Properties predicted by machine learning for real and hypothetical materials (not calculations):

compound  space group  case  functional  result
Zr3RuN  Cmcm, #63  (010) surface  ML-RPBE  DFT-RPBE adsorption energy E_ads of C 1.43 eV
RbInMo2O8  C2/c, #15  (001) surface  ML-BEEF-vdW, on RPBE's structures  S adsorption energy (BEEF-vdW) 1.26 eV
SrMgBi2  P4/nmm, #129  (102) surface  ML-RPBE  DFT-RPBE adsorption energy E_ads of H 0.14 eV
Ni2CuAl2  C2/c  (110) surface  an ML model of the study of adsorption in HSE06+D4 (starting from r2SCAN's structures)  H* adsorption energy ΔE_ads (hybrid DFT, HSE06+D4) -0.65 eV
GaHf5N8  F-43m  (111) surface  an ML model of the study of adsorption in HSE06+D4 (starting from r2SCAN+rVV10's structures)  energy of adsorption of CO from the D4-corrected HSE06 hybrid functional -1.94 eV
Zr2AlFeSi2  I-4m2, #119  (118) surface  an ML model of the study of adsorption in HSE06+D4 (starting from r2SCAN's structures)  H* adsorption energy ΔE_ads (hybrid DFT, HSE06+D4) -1.11 eV
NaRhUS3  Cmcm  (111) surface  ML-BEEF-vdW, on RPBE's structures  H adsorption energy (BEEF-vdW) -0.18 eV
Ta7InRh8  Pmma, #51  (001) surface  an ML model of the study of adsorption in HSE06 (starting from r2SCAN's structures)  CO adsorption energy (HSE06) -1.34 eV
ScNbRh6  P-6m2, #187  (10-12) surface  ML-RPBE  CO adsorption energy (RPBE) -2.04 eV
SnSe3  P2_1/m, #11  (001) surface  ML-RPBE  DFT-RPBE adsorption energy E_ads of O 1.69 eV
GaN  P6_3mc, #186  (10-10) surface  ML-RPBE  COOH adsorption energy (RPBE) -0.43 eV
Mg2Hf3O8  P6_3mc, #186  (10-12) surface  an ML model of the study of adsorption in HSE06 (starting from r2SCAN's structures)  HSE06 adsorption energy of N 1.79 eV